Machine-learning estimates, not calculations

HfO2 (space group Pca21), In on Hf's site next to In on Hf's site by ML-predicted DFT-HSE06 -> E_bind for In_Hf^× + In_Hf^× ⇌ (In_Hf–In_Hf)^× (positive = bound) 0.82 eV